Learned estimates of DFT results for possibly hypothetical materials.

Task: estimate the ML-r2SCAN+rVV10 with HSE06 band edges result for the tetragonal MgF2 (110)/cubic Sn (110) interface, lattice match 2.
Answer: E_v(film) - E_v(substrate) -6.77 eV

Q: What does ML-r2SCAN+rVV10 with HSE06 band edges give for the rhombohedral KLaTe2 (0001)/hexagonal CdS (0001)A interface?
A: The E_v(film) - E_v(substrate) is 0.79 eV.

Task: estimate the ML-r2SCAN+rVV10 with HSE06 band edges result for the olivine-type Ca2GeO4 (100)/cubic Ge (100) interface, lattice match 3.
Answer: E_v(film) - E_v(substrate) -3.79 eV

Q: What does ML-r2SCAN+rVV10 with HSE06 band edges give for Pm-3m PbTiO3(110) on Cmcm La3TaO7(001)?
A: The E_v(film) - E_v(substrate) is 0.39 eV.

Q: What does ML-r2SCAN+rVV10 with HSE06 band edges give for the monoclinic ScAl3N4 (010) [wurtzite (11-20)]/tetragonal BaCu2O2 (100) interface?
A: The E_v(film) - E_v(substrate) is -0.37 eV.

Task: estimate the ML-r2SCAN+rVV10 with HSE06 band edges result for the tetragonal AlGaAs2 (112) [zincblende (110)]/tetragonal RbAgO (110) interface.
Answer: E_v(film) - E_v(substrate) 0.03 eV

Q: What does ML-r2SCAN+rVV10 with HSE06 band edges give for the tetragonal Bi2O2Se (112)/SiO2 (110) (I-42d) interface?
A: The E_v(film) - E_v(substrate) is 3.07 eV.

Q: What does ML-r2SCAN+rVV10 with HSE06 band edges give for the hexagonal MoS2 (0001)/orthorhombic Sr3P4 (100) interface?
A: The E_v(film) - E_v(substrate) is -0.29 eV.

Q: What does ML-r2SCAN+rVV10 with HSE06 band edges give for the orthorhombic Sr2Ta2O7 (010)/orthorhombic MgGeN2 (010) interface?
A: The E_v(film) - E_v(substrate) is -2.16 eV.

Q: What does ML-r2SCAN+rVV10 with HSE06 band edges give for the orthorhombic Bi2TeO5 (100)/antifluorite Na2Te (111) interface?
A: The E_v(film) - E_v(substrate) is -1.39 eV.

Task: estimate the ML-r2SCAN+rVV10 with HSE06 band edges result for the hexagonal PbI2 (0001)/fluorite ThO2 (111) interface.
Answer: E_v(film) - E_v(substrate) 0.16 eV

Q: What does ML-r2SCAN+rVV10 with HSE06 band edges give for the trigonal Nd2O2S (01-11)/cubic Ge (100) interface, lattice match 2 (remark: 4f levels left out)?
A: The E_v(film) - E_v(substrate) is -2.64 eV.